Estimates, from a fitted model

Columns: ML-estimated highest phonon frequency [wavenumbers]; ML-estimated volume per atom V₀ [Å³]
K4O6 (space group P-4): 916 17.95
Ge₂H₆Os: 2148 11.12
Li₄CuSi₂Mo₂O₁₃: 1120 11.54
Ca₂ScCoO₅: 745 12.64
YCs₂AgF₆: 481 19.30
Er₂WO₆: 857 12.34
Al₆P: 414 18.20
Cs₃Nb₂I₉: 210 41.5
LaAgPb₂: 131 27.2
SiHBr: 2126 23.2
Cs₂BiCl₆: 285 32.3
Cs₃GdAs₂O₈: 873 19.32
Ta2O2F3: 753 12.58
Li₂Y₂H₄C₃N₈: 3429 11.17
Bi₂Pb₃S₂Cl₈: 291 26.6
LuScS₃: 354 21.2
RhLaN₂: 664 14.06
Sr₃Nb₂ZnO₉: 823 12.86
SrCs₄I₃F₂₁: 579 19.47
C₂AuO: 2124 15.32
Sc₀.₀₄Tm₀.₉₆: 150 30.0
HSr0.16Ca3.84B3N6 (space group Im-3m): 2497 12.72
AgNbGe₃O₉ (space group P6̄c2, no. 188): 983 13.95
MnCuO3: 648 9.87